Predictions of a model fitted to DFT for materials that may not exist

| Formula | Space group | System | Theory | Remark | Result |
|---|---|---|---|---|---|
| MgZnSeS | R3m | V(S) center | ML-DD-RSH-CAM | further charges may be stable | transition level above valence band (0/-1) 3.58 eV |
| barium hexafluoronickelate(IV) | R-3m | - | ML-HSE06 hybrid DFT | - | electronic permittivity 2.80 |
| magnesium tin carbide (Mg3SnC2) | P63/mmc | (10-10) slab | ML-RPBE | - | adsorption energy of H by RPBE -0.36 eV |
| radium lanthanum bismuth oxide (Ra4La7BiO16) | C2/m | - | ML-HSE06 hybrid DFT | - | estimated band gap 3.98 eV |
| monolayer PtSe2 on Ni(111) | - | - | ML-r2SCAN+rVV10 with HSE06 band edges | this method failed a lab check | electron barrier 1.12 eV |
| magnesium palladium bromide (MgPdBr6) | P-31c | - | ML-r2SCAN meta-GGA | - | mean lattice thermal conductivity with one isotope of each element at 300 K by the Boltzmann equation in r2SCAN 1.61 W/(m K) |
| MgZnS2 | P3m1 | - | ML-r2SCAN meta-GGA | - | hole mass 1.41 m_e |
| YPt2/ZnO(0001) contact | - | - | ML-r2SCAN meta-GGA | - | interface energy -2.30 J/m² |
| Pd2Ga/AlN(0001) contact | - | - | ML-r2SCAN with HSE06 band edges | this method failed a lab check | electron barrier 2.57 eV |
| LaPr2Cr2PO9 | P-1 | - | ML-HSE06 hybrid DFT | - | electronic permittivity 4.00 |
| R-3m Sr3V2O8(0001) on Pm-3m BaSnO3(100), fit 2 | - | - | ML-r2SCAN+rVV10 | this method failed a lab check | work of separation 1.26 J/m² |
| In-Pb-Bi compound InPb3Bi | C2/m | (201) slab | ML-r2SCAN+rVV10 | - | work function 3.92 eV |
| copper thiogallate | I-42d | H(i) center | an ML model of the study of a defect (r2SCAN+rVV10, against HSE06's band edges) | further charges may be stable | defect's formation energy in mid-gap, under the growth that favours it 2.08 eV |
| Ge7H18Ta2O6 | P63/m | - | ML-r2SCAN+rVV10 | - | electron effective mass 2.23 m_e |
| Ta-V-Al compound Ta4V2Al5 | Ibam | Ta/V site exchange, charge: 0 | ML-r2SCAN meta-GGA | - | energy to exchange two nearby atoms 0.16 eV |
| BiHfSbO6 | P42nm | - | ML-r2SCAN meta-GGA | - | electron effective mass 0.83 m_e |